ML estimates for possibly hypothetical materials

Ca$_2$In [Pnma, #62] was studied in ML-DFT (r2SCAN), where its visible light transmission (VLT) through a 10 nm film equals 33.0 %.